Surrogate-model predictions

Calculations on the O_N–Br_N pair in h-boron nitride in P63/mmc with estimated HSE06 (remark: shallow levels aren't counted) yield a transition level above valence band (0/-1) of 4.99 eV.

With estimated HSE06, we obtain for the Ge_Y–Ga_Y pair in C-type yttrium oxide (remark: shallow levels aren't counted) a transition level above valence band (-2/-3) of 5.13 eV.

With estimated HSE06, we obtain for the O_i–F_i pair in bixbyite indium oxide in Ia-3 (remark: shallow levels aren't counted) a transition level above valence band (+1/0) of 1.03 eV.

With ML-predicted HSE06, we obtain for the Mo_Ge–B_Ge pair in rutile germanium dioxide in P42/mnm (remark: shallow levels aren't counted) a transition level above valence band (0/-1) of 3.38 eV.